## SrNiSn [No. 14]
ML-r²SCAN results
shear modulus G: 22 GPa

## ZnO(000-1)/LaIr₅ interface
ML-r2SCAN with HSE06 band edges results
remark: this method failed a lab check
E_c − E_F at the interface: 0.1 eV

## a-Pr₂Si₂O₇ on an InAs substrate
ML-r2SCAN with hybrid band edges results
remark: a learned potential made the glass; this method failed a lab check; 4f levels left out
electron barrier height: 4.0 eV

## orthorhombic FeAl₃Si₂(100) grown on hexagonal Re(0001)
ML-r2SCAN+rVV10 results
remark: this method failed a lab check
W_sep: 4.0 J/m2

## TaGe3 [Pm-3m], Ge migration by the vacancy mechanism, path: the easiest
ML-r2SCAN on a learned potential's paths results
migration energy barrier: 0.5 eV

## distrontium silicide [No. 136]
ML-r2SCAN, quasi-harmonic to first order results
r²SCAN orientation-averaged coefficient of linear thermal expansion at room temperature: 13 ppm/°C

## Na₃Pu₂InI₄Cl₁₂ [No. 57]
ML-G0W0 with spin-orbit coupling results
estimated bandgap: 2.1 eV

## Si₁₃Ge₂C₆ [No. 1]
ML-r²SCAN results
effective mass of holes: 0.4 m_0

## ScSi₁₂ [No. 225]
ML-GGA-PBEsol results
estimated bandgap: 0.0 eV

## amorphous B29Te71
ML-r2SCAN+rVV10 results
remark: a learned potential made the glass
mass density ρ_m: 5.0 g/cc

## LuZrCo4B4 [P4/mmm]
ML-r²SCAN results
formation energy: -0.6 eV atom⁻¹

## Cs₂CdSnTeI₇ [No. 91]
ML-optB86b-vdW results
estimated bandgap: 0.0 eV